Properties predicted by machine learning (not simulated directly):

ML-r2SCAN+rVV10 with HSE06 band edges run on 1L-MoSSe (S side down)/Ir (110) interface (remark: this method failed a lab check) finished: Schottky barrier to the conduction band = 0.74 eV
ML-r2SCAN+rVV10 run on carbon (C) [P63/mmc], dilute Ga impurity finished: ΔH_sol (elemental solute reference) = 6.91 eV
ML-r2SCAN with HSE06 band edges run on LaPd3 on a CdS (0001) substrate (remark: this method failed a lab check) finished: Schottky barrier to the conduction band = -0.26 eV
an ML model of a dielectric-dependent hybrid + SOC run on Sr0.5Pb0.5SnO3/SrZrO3 heterojunction grown on KTa0.75Nb0.25O3(001) (remark: this method failed a lab check) finished: band offset CBM(SrZrO3) − CBM(Sr0.5Pb0.5SnO3) = 1.55 eV
ML-r2SCAN run on Mo3Si on a 3C-SiC (100) substrate finished: interfacial energy γ = 2.45 J m⁻²
ML-r2SCAN+rVV10 run on 1L-MoSi2N4/NbS2 interface finished: work per unit area to rigidly separate the interface = 0.32 J m⁻²
ML-r2SCAN+rVV10 with HSE06 band edges run on Zr3Te (100) on SrO (100), lattice match 2 (remark: this method failed a lab check) finished: Schottky barrier to the conduction band = 0.51 eV
ML-HSE06 run on zinc blende magnesium sulfide, B(S) (remark: further charges may be stable) finished: (+1/0) defect level above the top of the valence band = 1.69 eV
ML-r2SCAN+rVV10 run on amorphous As36Ge14Te50 (remark: a learned potential made the glass) finished: ρ = 5.25 g/cc
ML-r2SCAN+rVV10 run on film of Ni (111) on Mo2GaC (0001) (remark: this method failed a lab check) finished: interface separation energy = 5.17 J m⁻²
an ML model of an optimally tuned hybrid run on Rh4Cu6Co2FeO13 [P-1] finished: estimated E_gap = 1.57 eV
ML-r2SCAN+rVV10 run on Y(SH)S [P21/c] finished: G-modulus = 25.0 GPa